Estimates, from a fitted model

# ML-estimated work function [electronvolts]
TlBi0.58Sb0.42Te2 | 4.75
Ca0.3Sr0.7Al2Si2 | 3.58
Sr3MgO | 2.74
La0.1Ba0.9Si6 | 3.71
Co17S18 | 5.40
As0.97Ga0.03 | 4.87
Ta0.1Nb0.9 | 4.27
Te1.2Pt0.97S0.8 | 4.91
Pt3N [R-3c, rhombohedral] | 5.30
Gd2CoPbO5 | 3.86
Zn1.64Sn0.36P2 | 4.97
Bi0.81Sb1.19Te4Pb | 5.08
Te0.9Si0.1 | 5.02
Ta1.2Zr0.8C0.92 | 3.71
Ga2Ge2S5 | 5.42
RbTlBr4 [I4_1/a, tetragonal] | 4.95
PbBi1.3Sb0.7Te4 | 5.10
TiAlTe | 4.63
SiC6 | 5.19
LiAl3 [I-4m2, tetragonal] | 4.07
Ba5Ga3 | 2.36
YPd2 | 3.54